Cu3P11 in Cm, (51-2)-oriented surface, from the bulk band edges by ML-HSE06 hybrid DFT → ionisation energy 5.43 eV
Al(111)/As2Se3(010) stack by ML-r2SCAN+rVV10 (remark: this method failed a lab check) → W_sep 0.60 J m-2
Zr8Ti2O in C2/m, (001)-oriented surface by ML-RPBE → *OH adsorption energy ΔE from RPBE -2.27 eV
Na2Mg3F8 in R-3m by ML-r2SCAN meta-GGA → electron effective mass 0.57 m₀
Au in Fm-3m, dilute Rh solute by ML-r2SCAN meta-GGA → solution energy E_sol (elemental solute reference) 0.53 eV
Nb3MnIr2 in Cmmm, (110)-oriented surface by ML-r2SCAN meta-GGA → energy of adsorption of OH (r²SCAN meta-GGA) -1.82 eV
NiS(11-20) on top of SrIn2P2(0001) by ML-r2SCAN+rVV10 with HSE06 band edges (remark: this method failed a lab check) → n-SBH 0.93 eV
Na2Dy2B2TeO10 in P21/c, (011)-oriented surface by ML-r2SCAN+rVV10 → surface energy per unit area 1.11 J m-2
BaLaSbTe in R3m, V_Sb center, under the most favorable growth conditions for the defect by ML-r2SCAN+rVV10 with HSE06 band edges (remark: further charges may be stable) → defect formation enthalpy with the Fermi energy at midgap 0.02 eV
In0.75Al0.25P/Al0.4375Ga0.5625Sb0.8125P0.1875 on InP(001) by ML-HSE06 with spin–orbit coupling (remark: this method failed a lab check) → barrier height for electrons going from In0.75Al0.25P to Al0.4375Ga0.5625Sb0.8125P0.1875 0.34 eV
AlN(0001)–Lu interface by ML-r2SCAN with HSE06 band edges (remark: this method failed a lab check) → n-SBH 2.50 eV
Hf2BePd4P4 in Pm by ML-HSE06 hybrid DFT → predicted energy band gap 0.00 eV
V6MnSi in Pm-3 by ML-r2SCAN meta-GGA → bulk modulus K 178 GPa
Al2Bi4Pd3WAu6 in Pm by ML-r2SCAN meta-GGA → predicted energy band gap 0.00 eV
Ru(10-11) on top of Ca4P2O(001) by ML-r2SCAN+rVV10 with HSE06 band edges (remark: this method failed a lab check) → n-SBH 0.12 eV
AlP0.0625As0.9375/Ge0.8125Si0.1875 heterojunction grown on Sn(110) by ML-HSE06 with spin–orbit coupling (remark: this method failed a lab check) → barrier height for electrons going from AlAs0.9375P0.0625 to Si0.1875Ge0.8125 -0.62 eV
amorphous Nb50Ti24Hf14Zr12 oxide by ML-r2SCAN meta-GGA (remark: a learned potential made the glass) → static dielectric constant 24.0
amorphous S46Sb35Ge19 by ML-r2SCAN+rVV10 (remark: a learned potential made the glass) → formation energy -0.13 eV per atom
c-BN(001)–Ni2B interface by ML-r2SCAN with HSE06 band edges (remark: this method failed a lab check) → n-SBH 3.18 eV
Bi(0001)/BaO-terminated BaZrO3(001) stack by ML-r2SCAN+rVV10 with HSE06 band edges → n-SBH 2.84 eV
C8H12F6N3As in P-1 by ML-r2SCAN+rVV10 → electron effective mass 6.0 m₀
Ga2Al4AsP5 in Cm, Ge_P center by an ML model of the study of a defect (r2SCAN+rVV10, against HSE06's band edges, with one trapped carrier's self-interaction removed) (remark: further charges may be stable) → formation energy of the defect with the Fermi level at mid-gap, under growth conditions that favour it 0.84 eV
Sr15PbIn16O40 in P1, V_O center by ML-HSE06 hybrid DFT (remark: further charges may be stable) → (+/0) charge transition level above the VBM 1.91 eV
amorphous Al54Zr32Y14 oxide by ML-r2SCAN meta-GGA (remark: a learned potential made the glass) → static dielectric constant 14.8